Task: estimate the ML-r²SCAN result for ScHfF7 (P2_1, No. 4).
Answer: mean sound speed 3.26 km/s

Q: What does ML-r²SCAN give for Ca3Pt3Al (Cmcm)?
A: The daylight through a 10 nm film is 46.5 %.

Task: estimate the ML-r²SCAN result for ThCu7Pd2Au5 (R-3c, No. 167).
Answer: mean interband ε2 from 800 to 2500 nm 52.4

Q: What does ML-r²SCAN give for Y4Ti3GeO14 (R-3m, No. 166)?
A: The hole polaron mass is 3.66 m_e.